Formula	Symmetry	Functional	Predicted energy gap [eV]
Ta4RuGa	C2/c	ML-r²SCAN	0.00
hexagonal Ti₂PdSn	No. 194	ML-r²SCAN	0.00